1. NaScBr₄ (Pbcn), at 300 K: ML-r2SCAN+rVV10 κL,c 0.6 W/m·K